Estimates, from a fitted model

Columns: ML-estimated lattice parameter a [Å]; ML-estimated thermal expansion coefficient α [×10⁻⁶ K⁻¹]; ML-estimated heat of formation [eV/atom]
hexagonal ReNa2H3O6 [P-62m, #189]: 7.14 29 -1.54
tetragonal LuKF4 [I4_1/a, #88]: 5.979 20 -3.97
rhombohedral Nb10.02Pt2.98 [R-3m, #166]: 5.216 7.0 -0.38
tetragonal BaSO [P4/nmm, #129]: 5.285 17 -2.18
Ba2FeMo0.6W0.4O6 [Fm-3m]: 7.97 11 -2.61
cubic Er2Sr3Se3O12 [Ia-3d, #230]: 9.81 14 -2.57
hexagonal Ti0.4Cr0.6B2 [P6/mmm, #191]: 3.143 7.6 -0.68
hexagonal PtSnPbO3 [P6_3mc, #186]: 6.41 7.8 -1.28